# Surrogate-model predictions for materials that may not exist (not first-principles results)

cubic Mo3Mn2O(110) surface (space group P4132)
functional: ML-r²SCAN
adsorption energy of H2O calculated with the r²SCAN functional: -0.9 eV

tetragonal Mg3Re2Mo18N7 (space group I4/mmm)
functional: ML-r²SCAN
bare plasma frequency ωpl: 3.6 eV

trigonal InSiTaO6 (space group P-31c)
functional: ML-r²SCAN
bulk modulus B0: 208 GPa

a-SiO2/a-HfO2 heterostructure with a ternary oxide interlayer of 75 cation% Rb and 25 cation% Nb
functional: ML-r²SCAN
remark: a learned potential made the glass; this method failed a lab check; the HfO2 is largely crystalline
shift in threshold voltage: -1.65 V